Estimates for ideal, clean interfaces

formula & method & remark & work of separation [J/m²] \\
\hline
R3̄m Pt₂Te₃(0001) covered by Im3̄m niobium(110) & ML-r2SCAN+rVV10 & - & 2.02 \\
Pm-3m YbIn(100) on Cmcm Pd3S(001) & ML-r2SCAN+rVV10 & - & 3.21 \\
Pm-3m HoTl(111) on P-3m1 CaCd2Sb2(0001) & ML-r2SCAN+rVV10 & this method failed a lab check: work of separation & 1.58 \\
P4/nmm NaMgAs(101) covered by Pm3̄m thorium monotelluride (110) & ML-r2SCAN+rVV10 & this method failed a lab check: work of separation & 0.84 \\
Fm3̄m scandium monosulfide (100) covered by P2₁/m Nb₂Se₃(101̄) & ML-r2SCAN+rVV10 & - & 0.73 \\
R3̄m RbSmO₂(101̄4) covered by Imm2 Cu₂SnTe₃(010) & ML-r2SCAN+rVV10 & this method failed a lab check: work of separation & 0.58 \\
Pt(001) on TiSi2(001) (C49 structure) & ML-r2SCAN+rVV10 & this method has passed no lab check, and failed one on pairs that react & 5.21 \\
P6₃/mmc titanium(0001) covered by Cmcm zirconium monosilicide (001) & ML-r2SCAN+rVV10 & - & 3.82 \\
cerium(111) in contact with aluminum nitride (101̄0) (wurtzite structure) & ML-r2SCAN+rVV10 & this method failed its lab check & 2.37 \\
P4/nmm ZrSiSe(001) on Fm-3m LiF(100) & ML-r2SCAN+rVV10 & this method failed a lab check: work of separation & 0.27 \\
Cmcm zirconium digermanide (001) covered by Pnma chrome carbide (001) & ML-r2SCAN+rVV10 & - & 3.29 \\
I4̄2d cadmium tin arsenide (101) covered by Fm3̄m barium fluoride (110) & ML-r2SCAN+rVV10 & - & 0.44 \\
R3̄c gallium fluoride (011̄2) covered by P4/nmm HfSiS(001) & ML-r2SCAN+rVV10 & this method failed a lab check: work of separation & 0.77 \\
R3̄m barium hexafluorosilicate (101̄0) covered by P4₂/mnm molybdenum dioxide (001) & ML-r2SCAN+rVV10 & this method failed a lab check: work of separation & 0.65 \\
C2/m arsenic telluride (001) covered by Cmcm scandium monogermanide (010) & ML-r2SCAN+rVV10 & this method failed a lab check: work of separation & 1.51 \\
P4/mmm potassium tetrachloropalladate(II) (001) covered by Fm3̄m iridium(111) & ML-r2SCAN+rVV10 & this method failed a lab check: work of separation & 0.37 \\
Fm-3m Co2FeSi(100) on P-3m1 La2O2Se(01-11) & ML-r2SCAN+rVV10 & this method failed a lab check: work of separation & 1.82 \\
zirconium(0001) in contact with CoO-terminated PtCoO₂(011̄1) (delafossite structure) & ML-r2SCAN+rVV10 & this method has passed no lab check, and failed one on pairs that react & 4.97 \\
P6₃/mmc hafnium(0001) covered by Pm3̄m YPd₃(111) & ML-r2SCAN+rVV10 & - & 3.88 \\
P3̄m1 actinium oxide (0001) covered by P3̄m1 SrZn₂As₂(0001) & ML-r2SCAN+rVV10 & - & 1.43 \\
F4̄3m NbRuSb(110) covered by Fm3̄m holmium monotelluride (100) & ML-r2SCAN+rVV10 & this method failed a lab check: work of separation & 1.79 \\
Pm3̄m AuZn(110) covered by P2₁/c Pd₇Se₂(001) & ML-r2SCAN+rVV10 & - & 2.23 \\
palladium(111) in contact with yttrium monosilicide (010) (CrB structure) & ML-r2SCAN+rVV10 & this method has passed no lab check, and failed one on pairs that react & 3.59 \\
Fm3̄m yttrium phosphide (100) covered by Fd3̄m YRh₂(100) & ML-r2SCAN+rVV10 & - & 2.14 \\